| Crystal | Space group | Functional | Estimated energy gap [eV] |
|---|---|---|---|
| Rb8Ag8YBi7Cl40 | P-1 | ML-HSEsol | 3.68 |
| AgClI$_{2}$Li$_{2}$ | Cmc2$_{1}$, orthorhombic | ML-DFT-HSE06 | 4.29 |
| C$_{18}$H$_{14}$Cl$_{2}$AuS$_{2}$ | P-1, triclinic | ML-DFT-HSE06 | 1.72 |
| Cl$_{8}$Tl$_{6}$V | Fm-3m, cubic | ML-DFT-HSE06 | 2.44 |
| GaO$_{2}$ | C222$_{1}$, orthorhombic | ML-DFT-HSE06 | 3.86 |
| Ag$_{7}$Al$_{5}$S$_{4}$Se$_{12}$Ta$_{2}$ | P-42m, tetragonal | ML-DD-r²SCANH with spin-orbit coupling | 2.71 |
| CoIrPt$_{2}$ | I-4m2, tetragonal | ML-DFT-HSE06 | 0.00 |
| Bi$_{2}$O$_{8}$PV | P-1, triclinic | ML-DFT-HSE06 | 3.52 |
| cobalt(II,III) oxide | C2/m, monoclinic | ML-DFT-HSE06 | 2.40 |
| Au$_{8}$Rh$_{2}$Zn | P-6m2, hexagonal | ML-DFT-HSE06 | 0.00 |
| Al$_{2}$La$_{3}$O$_{9}$Sc | P-3m1, trigonal | ML-DFT-HSE06 | 4.94 |
| Ba$_{2}$Hf$_{7}$O$_{16}$ | R-3, rhombohedral | ML-GW (G0W0 from r²SCAN) | 6.40 |
| thallium monosulfide | R-3m, rhombohedral | ML-DFT-HSE06 | 0.54 |
| AcSSe$_{2}$ | P1, triclinic | ML-HSEsol | 1.65 |
| HfMgCdPo4Te2S | C2/c | ML-DFT-HSE06 | 0.58 |
| Sb$_{2}$SnSr | I4/mcm, tetragonal | ML-DFT-HSE06 | 0.00 |